an ML model of a dielectric-dependent hybrid+SOC predicts that LaSc0.5Y0.5O3/PbZr0.75Ti0.25O3 on Ba0.5Pb0.5Hf0.5Ti0.5O3(001) (remark: this method failed a lab check) has an electron barrier from LaSc₀.₅Y₀.₅O₃ into PbZr₀.₇₅Ti₀.₂₅O₃ of -2.5 eV.
an ML model of a dielectric-dependent hybrid+SOC gives the interface of SrTi₀.₇₅Sn₀.₂₅O₃ with CaTi₀.₂₅Zr₀.₇₅O₃, strained to GdScO₃ (001) (remark: this method failed a lab check) an electron barrier from SrSn₀.₂₅Ti₀.₇₅O₃ into CaZr₀.₇₅Ti₀.₂₅O₃ of 0.9 eV.
an ML model of a dielectric-dependent hybrid+SOC predicts that the interface of β-Ga₂O₃ with β-Al₀.₇₅In₀.₅Ga₀.₇₅O₃, strained to β-Al₀.₇₅Ga₁.₂₅O₃ (010) (remark: this method failed a lab check) has an electron barrier from β-Ga₂O₃ into β-Al₀.₇₅In₀.₅Ga₀.₇₅O₃ of -0.1 eV.
an ML model of a dielectric-dependent hybrid+SOC predicts that the interface of La₀.₅Bi₀.₅Al₀.₇₅Sc₀.₂₅O₃ with BaTi₀.₇₅Sn₀.₂₅O₃, strained to AgNbO₃ (001) (remark: this method failed a lab check) has an electron barrier from La₀.₅Bi₀.₅Al₀.₇₅Sc₀.₂₅O₃ into BaSn₀.₂₅Ti₀.₇₅O₃ of -1.2 eV.
an ML model of a dielectric-dependent hybrid+SOC predicts that β-Al1.25In0.5Ga0.25O3/β-Al1.25Ga0.75O3 on β-Al0.5Ga1.5O3(010) (remark: this method failed a lab check) has an electron barrier from β-Al₁.₂₅In₀.₅Ga₀.₂₅O₃ into β-Al₁.₂₅Ga₀.₇₅O₃ of 1.0 eV.
an ML model of a dielectric-dependent hybrid+SOC gives the interface of PbSnO₃ with Pb₀.₅Sr₀.₅SnO₃, strained to Ba₀.₅Ca₀.₅Hf₀.₇₅Ge₀.₂₅O₃ (001) (remark: this method failed a lab check) an electron barrier from PbSnO₃ into Sr₀.₅Pb₀.₅SnO₃ of 0.1 eV.
an ML model of a dielectric-dependent hybrid+SOC gives the interface of β-Ga₁.₇₅Al₀.₂₅O₃ with β-Ga₂O₃, strained to β-Al₀.₅In₀.₅GaO₃ (010) (remark: this method failed a lab check) an electron barrier from β-Al₀.₂₅Ga₁.₇₅O₃ into β-Ga₂O₃ of -0.2 eV.
an ML model of a dielectric-dependent hybrid+SOC gives the interface of Bi₀.₅La₀.₅InO₃ with PbHfO₃, strained to KNbO₃ (001) (remark: this method failed a lab check) an electron barrier from La₀.₅Bi₀.₅InO₃ into PbHfO₃ of -1.0 eV.
an ML model of a dielectric-dependent hybrid+SOC gives Sr0.5Ca0.5SnO3/NaSbO3 on KTaO3(001) (remark: this method failed a lab check) an electron barrier from Sr₀.₅Ca₀.₅SnO₃ into NaSbO₃ of -1.8 eV.
an ML model of a dielectric-dependent hybrid+SOC predicts that the interface of CaGe₀.₂₅Ti₀.₇₅O₃ with BaGe₀.₂₅Ti₀.₇₅O₃, strained to YInO₃ (001) (remark: this method failed a lab check) has an electron barrier from CaTi₀.₇₅Ge₀.₂₅O₃ into BaTi₀.₇₅Ge₀.₂₅O₃ of -0.3 eV.
an ML model of a dielectric-dependent hybrid+SOC predicts that the interface of BiLu₀.₅Al₀.₅O₃ with LaScO₃, strained to PbHf₀.₂₅Ti₀.₇₅O₃ (001) (remark: this method failed a lab check) has an electron barrier from BiAl₀.₅Lu₀.₅O₃ into LaScO₃ of 2.2 eV.
an ML model of a dielectric-dependent hybrid+SOC predicts that the interface of PbHfO₃ with NaTaO₃, strained to PbHfO₃ (001) (remark: this method failed a lab check) has an electron barrier from PbHfO₃ into NaTaO₃ of -0.4 eV.
an ML model of a dielectric-dependent hybrid+SOC predicts that YScO3/SrZrO3 on Ba0.5Pb0.5Hf0.5Ti0.5O3(001) (remark: this method failed a lab check) has an electron barrier from YScO₃ into SrZrO₃ of -1.1 eV.
an ML model of a dielectric-dependent hybrid+SOC predicts that the interface of PbGe₀.₇₅Ti₀.₂₅O₃ with Bi₀.₅La₀.₅AlO₃, strained to KTaO₃ (001) (remark: this method failed a lab check) has an electron barrier from PbTi₀.₂₅Ge₀.₇₅O₃ into La₀.₅Bi₀.₅AlO₃ of 0.9 eV.
an ML model of a dielectric-dependent hybrid+SOC predicts that the interface of β-Al₁.₅In₀.₂₅Ga₀.₂₅O₃ with β-In₀.₂₅Al₀.₇₅GaO₃, strained to β-Al₀.₂₅Ga₁.₇₅O₃ (010) (remark: this method failed a lab check) has an electron barrier from β-Al₁.₅In₀.₂₅Ga₀.₂₅O₃ into β-Al₀.₇₅In₀.₂₅GaO₃ of -0.5 eV.
an ML model of a dielectric-dependent hybrid+SOC gives the interface of β-Ga₂O₃ with β-Ga₀.₅Al₁.₅O₃, strained to β-Ga₂O₃ (010) (remark: this method failed a lab check) an electron barrier from β-Ga₂O₃ into β-Al₁.₅Ga₀.₅O₃ of 1.5 eV.
an ML model of a dielectric-dependent hybrid+SOC gives the interface of β-Al₀.₅In₀.₂₅Ga₁.₂₅O₃ with β-AlGa₀.₇₅In₀.₂₅O₃, strained to β-Ga₂O₃ (010) (remark: this method failed a lab check) an electron barrier from β-Al₀.₅In₀.₂₅Ga₁.₂₅O₃ into β-AlIn₀.₂₅Ga₀.₇₅O₃ of 0.4 eV.
an ML model of a dielectric-dependent hybrid+SOC predicts that the interface of β-Ga₀.₇₅Al₁.₂₅O₃ with β-Al₁.₅In₀.₂₅Ga₀.₂₅O₃, strained to β-Ga₂O₃ (001) (remark: this method failed a lab check) has an electron barrier from β-Al₁.₂₅Ga₀.₇₅O₃ into β-Al₁.₅In₀.₂₅Ga₀.₂₅O₃ of -0.2 eV.
an ML model of a dielectric-dependent hybrid+SOC predicts that SrTiO3/PbTi0.5Ge0.5O3 on NdGaO3(001) (remark: this method failed a lab check) has an electron barrier from SrTiO₃ into PbTi₀.₅Ge₀.₅O₃ of 0.5 eV.
an ML model of a dielectric-dependent hybrid+SOC predicts that β-Al1.25In0.5Ga0.25O3/β-Al0.5Ga1.5O3 on β-AlIn0.25Ga0.75O3(−201) (remark: this method failed a lab check) has an electron barrier from β-Al₁.₂₅In₀.₅Ga₀.₂₅O₃ into β-Al₀.₅Ga₁.₅O₃ of -0.3 eV.
an ML model of a dielectric-dependent hybrid+SOC gives the interface of PbTiO₃ with Pb₀.₅Sr₀.₅HfO₃, strained to LaAl₀.₇₅Lu₀.₂₅O₃ (001) (remark: this method failed a lab check) an electron barrier from PbTiO₃ into Sr₀.₅Pb₀.₅HfO₃ of 1.3 eV.
an ML model of a dielectric-dependent hybrid+SOC gives the interface of PbZrO₃ with BaSn₀.₅Zr₀.₅O₃, strained to PbHf₀.₇₅Ti₀.₂₅O₃ (001) (remark: this method failed a lab check) an electron barrier from PbZrO₃ into BaZr₀.₅Sn₀.₅O₃ of 2.0 eV.
an ML model of a dielectric-dependent hybrid+SOC gives the interface of PbSnO₃ with YLuO₃, strained to BaSnO₃ (001) (remark: this method failed a lab check) an electron barrier from PbSnO₃ into YLuO₃ of 3.2 eV.
an ML model of a dielectric-dependent hybrid+SOC gives the interface of LaLu₀.₇₅In₀.₂₅O₃ with KTaO₃, strained to SrTiO₃ (001) (remark: this method failed a lab check) an electron barrier from LaIn₀.₂₅Lu₀.₇₅O₃ into KTaO₃ of -2.9 eV.